Task: estimate the ML-r2SCAN result for Sr4ZnSi3 (space group Pmm2).
Answer: bulk over shear modulus 1.41

Task: estimate the ML-r2SCAN result for K2Sr5Nb8O26 (space group C2/m).
Answer: net magnetic moment 0.000 μB per atom

Q: What does ML-r2SCAN give for Sn4AuAg3 (space group P4/mmm)?
A: The volume is 22.5 Å³ per atom.

Task: estimate the ML-r2SCAN+rVV10 result for ZrHgSiTe (space group P4/nmm).
Answer: longitudinal sound speed 3.38 km/s

Q: What does ML-r2SCAN+U give for AgMg2NiFe2O4(NbO3)2 (space group Pbam)?
A: The lead of parallel spins over the best other order is -33 meV per magnetic atom.

Task: estimate the ML-r2SCAN result for YRuRh2Cu4 (space group R-3m).
Answer: mean interband ε2 from 800 to 2500 nm 48.8

Q: What does ML-r2SCAN+rVV10 give for SrSc2Sn12S24 (space group R3m)?
A: The interband ε2 (5 eV) is 10.3.

Task: estimate the ML-r2SCANh, of the electrons alone, at long wavelengths result for Rb2PdS4 (space group P21/c).
Answer: refractive index 2.09

Task: estimate the ML-r2SCAN+rVV10 with HSE06 band edges result for the P31c Si3N4 (10-10)/I4/mmm K2HgO2 (001) heterojunction.
Answer: conduction offset (film less substrate) 3.72 eV

Q: What does ML-r2SCAN give for CuCrPS4 (space group P-1)?
A: The Debye temperature is 333 K.

Q: What does ML-r2SCAN+rVV10 give for K2PbTe2 (space group C2/c)?
A: The predicted least direct gap slope with log volume is 0.99 eV.

Task: estimate the ML-r2SCAN result for RbK3O2 (space group P-3m1).
Answer: highest longitudinal phonon frequency at gamma 358 cm-1

Q: What does ML-r2SCAN+U give for orthorhombic perovskite CeMnO3?
A: The size of the spin polarisation at Fermi level is 100.0 %.

Q: What does ML-r2SCAN give for LaTaZn2Mo (space group P4mm)?
A: The absorption of a small sphere in water (700 to 1350 nm) is 4.27 μm²/μm³.

Task: estimate the ML-r2SCAN result for V2Be3Zn (space group P63/mmc).
Answer: density 5.06 g/cm³

Task: estimate the ML-r2SCAN result for TiVFe4Ge2 (space group R-3m).
Answer: states at Fermi level with spin-orbit coupling 0.367 per eV per atom